# Estimates from a network trained on simulations for known or invented materials

NaTaOF4 in P4/n by ML-r²SCANh -> static ε_r 7.1
In0.25Ga0.75Sb/In0.375Al0.625As0.625Sb0.375 on In0.125Al0.875Sb(001) by ML-HSE06 + SOC (remark: this method failed a lab check) -> conduction band step from In0.25Ga0.75Sb to In0.375Al0.625As0.625Sb0.375 0.15 eV
As11Si15 in P2/m, #10 by ML-r2SCAN meta-GGA -> formation energy -0.07 eV/atom
junction between β-Al1.25In0.5Ga0.25O3 and β-AlGa0.5In0.5O3, (−201) orientation, at the in-plane lattice constant of β-Al0.75In0.25GaO3 by an ML model of a dielectric-dependent hybrid + SOC (remark: this method failed a lab check) -> conduction band step from β-Al1.25In0.5Ga0.25O3 to β-AlIn0.5Ga0.5O3 -0.33 eV
Al4Ga2Ru in R-3m, #166 by ML-r2SCAN meta-GGA -> shear modulus of elasticity 46.3 GPa
CsRbZrTe3 in P21/c, (100) surface, from the bulk band edges by ML-r2SCAN meta-GGA -> E_vac − E_VBM 2.80 eV
junction between Al0.9375In0.0625N and Ga0.3125Al0.6875N, (10−10) orientation, at the in-plane lattice constant of GaN by ML-HSE06 + SOC (remark: this method failed a lab check) -> valence band step from Al0.6875Ga0.3125N to In0.0625Al0.9375N -0.16 eV
BMn6O(11-20) surface in P63mc, #186 by ML-r2SCAN meta-GGA -> γ_surf 1.60 J m⁻²
junction between In0.1875Ga0.8125As0.1875P0.8125 and GaAs, (001) orientation, at the in-plane lattice constant of In0.375Al0.625As by ML-HSE06 + SOC (remark: this method failed a lab check) -> conduction band step from In0.1875Ga0.8125As0.1875P0.8125 to GaAs -0.25 eV
In0.5Al0.0625Ga0.4375As/Hg0.375Zn0.1875Cd0.3125Mg0.125Se on AlP0.75Sb0.25(001) by ML-HSE06 + SOC (remark: this method failed a lab check) -> valence band step from Hg0.375Zn0.1875Cd0.3125Mg0.125Se to In0.5Al0.0625Ga0.4375As 0.57 eV
stack of two PbO monolayers by ML-r²SCAN+rVV10 (remark: this method failed a lab check) -> ideal work of separation 0.352 J m⁻²
WNi4 on 6H-SiC(000-1) by ML-r2SCAN meta-GGA -> interfacial energy per unit area (γ_int) 1.31 J m⁻²
amorphous aluminum silicon zirconium oxynitride (Si/(Al+Si+Zr) = 0.2, Zr/(Al+Si+Zr) = 0.03, N/(N+O) = 0.46) by ML-r²SCAN with HSE06's shift (remark: a learned potential made the glass; this method failed a lab check) -> estimated Tauc optical gap 4.36 eV
BaO-terminated BaZrO3 (001) with a Tl (0001) overlayer by ML-r²SCAN+rVV10 (remark: this method failed a lab check) -> work of separation W_sep 0.51 J m⁻²
O5Zr8 in P-4m2, #115 by ML-r2SCAN meta-GGA -> resistivity ρ at 300 K 89 μΩ·cm
MgHg2S3 in Imm2, Zr on Hg's site by an ML model of the study of a defect (r²SCAN+rVV10, against HSE06's band edges, with one trapped carrier's self-interaction removed) (remark: further charges may be stable) -> formation energy of the defect with the Fermi level at mid-gap, under growth conditions that favour it 0.85 eV
junction between GaSb and Al0.5In0.5As, (001) orientation, at the in-plane lattice constant of InAs by ML-HSE06 + SOC (remark: this method failed a lab check) -> valence band step from In0.5Al0.5As to GaSb 0.74 eV
junction between Ge0.125Si0.875 and Cd0.25Zn0.75S, (110) orientation, at the in-plane lattice constant of Ge by ML-HSE06 + SOC (remark: this method failed a lab check) -> conduction band step from Si0.875Ge0.125 to Zn0.75Cd0.25S 0.05 eV
SrLa2Cr2O7 in I4/mmm by ML-r²SCAN+U -> average electron effective mass 0.89 m0
a-Ti0.35Hf0.29Ta0.27Si0.09O2.13 by ML-r2SCAN meta-GGA (remark: a learned potential made the glass) -> zero-frequency dielectric constant 18.8
junction between MgTe0.125S0.875 and Zn0.875Hg0.125Se, (001) orientation, at the in-plane lattice constant of Zn0.75Cd0.25Se by ML-HSE06 + SOC (remark: this method failed a lab check) -> conduction band step from MgS0.875Te0.125 to Hg0.125Zn0.875Se -0.91 eV
As3Sc4Se in I4/mmm, #139 by ML-r2SCAN meta-GGA -> ω_p 3.74 eV
AuPb3/CdTe (001) contact by ML-r²SCAN with HSE06 band edges (remark: this method failed a lab check) -> n-type Schottky barrier height 0.35 eV
bilayer CuTe2I by ML-r²SCAN+rVV10 (remark: this method failed a lab check) -> ideal work of separation 0.301 J m⁻²
Ag4Al5Ga15S32 in P42/m, #84 by ML-r²SCAN+rVV10 -> formation energy -0.84 eV/atom
MgFe2S3 in Cmc21 by ML-HSE06+D3 -> estimated band gap E_g 2.66 eV
hexagonal Cr2AlC (0001)/rhombohedral Bi2GeTe4 (0001) interface by ML-r²SCAN+rVV10 with HSE06 band edges (remark: this method failed a lab check) -> n-type Schottky barrier height -0.42 eV
amorphous silicon tantalum titanium oxynitride (Ta/(Si+Ta+Ti) = 0.44, Ti/(Si+Ta+Ti) = 0.07, N/(N+O) = 0.39) by an ML model of a learned potential -> density 5.15 g/cm^3
Ba5PoSb3I2F9 in P1 by ML-HSE06 hybrid DFT -> estimated band gap E_g 1.14 eV
a-Ag0.03Ge0.22As0.75 by ML-r2SCAN meta-GGA (remark: a learned potential made the glass) -> zero-frequency dielectric constant 19.5
F4Mg2N3Y3 in Fd-3m, #227 by ML-r2SCAN meta-GGA -> static ε_r 18.8
O3RhTl(100) surface in Pnma, #62, from the bulk band edges by ML-HSE06 hybrid DFT -> E_vac − E_VBM 6.22 eV